Output of a DFT surrogate:

Calculations on NiTi2Sb6 (No. 162) with ML-r2SCAN+rVV10 yield an ε_2^inter(2 eV) of 28.1.